Estimated by a model fitted to DFT

Compound & Symmetry & System & Method & Remark & Result \\
\hline
molybdenite (MoS$_{2}$) & #194 & phosphorus–scandium defect pair (P$_{\mathrm{S}}$–Sc$_{\mathrm{Mo}}$) & ML-estimated HSE06 & - & E$_{bind}$ (neutral defects, positive = bound) 0.36 eV \\
HfO2 & Pca21 & K on Hf's site next to a vacancy of Hf & ML-HSE06 & - & E$_{bind}$ (K$_{\mathrm{Hf}}$ (q = -3) + V$_{\mathrm{Hf}}$ (q = -4) → (K$_{\mathrm{Hf}}$–V$_{\mathrm{Hf}}$) (q = -7), positive = bound) -0.9 eV \\
bixbyite In2O3 & Ia-3 & C on O's site next to Cl on O's site & ML-estimated HSE06 & - & E$_{bind}$ (C$_{\mathrm{O}}$ (q = +6) + Cl$_{\mathrm{O}}$ (q = +1) → (C$_{\mathrm{O}}$–Cl$_{\mathrm{O}}$) (q = +7), positive = bound) -1.75 eV \\
TiO$_{2}$ & #141 & diffusion of titanium-site tantalum via titanium vacancies, anatase, q=-3 & surrogate r2SCAN & - & migration barrier 2.93 eV \\
ceria (CeO$_{2}$) & - & aluminum–strontium defect pair (Al$_{\mathrm{Ce}}$–Sr$_{\mathrm{Ce}}$) & ML-HSE06 & shallow levels aren't counted & (0/-1) level relative to the valence band maximum 0.95 eV \\
Ga$_{2}$O$_{3}$ & #12 & indium diffusing interstitially, β-phase, q=+1 & ML-predicted HSE06 & - & migration barrier 0.88 eV \\
ordered Hf$_{0.5}$Zr$_{0.5}$O$_{2}$ & #7 & yttrium–fluorine defect pair (Y$_{\mathrm{Zr}}$–F$_{\mathrm{i}}$), an ordered alloy & surrogate HSE06 & shallow levels aren't counted & (0/-1) level relative to the valence band maximum 1.27 eV \\
3C-SiC & #216 & fluorine–yttrium defect pair (F$_{\mathrm{C}}$–Y$_{\mathrm{Si}}$) & surrogate HSE06 & - & E$_{bind}$ (F$_{\mathrm{C}}$ (q = +1) + Y$_{\mathrm{Si}}$ (q = -1) → (F$_{\mathrm{C}}$–Y$_{\mathrm{Si}}$) (q = 0), positive = bound) 2.44 eV \\